Calculated results with some random noise added

* monoclinic HfO₂ [P2₁/c], complex of H in an interstitial position and the O vacancy: approximate HSE06 hybrid DFT binding energy (positive if they attract) (v_O(-1) + H_i(-1) → v_O–H_i(-2)) 0.94 eV
* w-AlN, complex of the N vacancy and a substitutional Ge impurity at the Al site: approximate HSE06 hybrid DFT binding energy (positive if they attract) (Ge_Al(+1) + v_N(0) → Ge_Al–v_N(+1)) 1.62 eV
* HfZrO₄ [Pc], complex of the Hf vacancy and a substitutional F impurity at the O site, an ordered alloy: approximate HSE06 hybrid DFT (remark: F_O–v_Hf can rearrange into a lower defect; v_Hf can rearrange into a lower defect) binding energy (positive if they attract) (F_O(+1) + v_Hf(-4) → F_O–v_Hf(-3)) 1.75 eV
* quartz-type GeO₂, complex of a substitutional Y impurity at the Ge site and a substitutional Al impurity at the Ge site: approximate HSE06 hybrid DFT (remark: Al_Ge–Y_Ge can rearrange into a lower defect; Y_Ge can rearrange into a lower defect) binding energy (positive if they attract) (Fermi level at the conduction band's bottom) -0.56 eV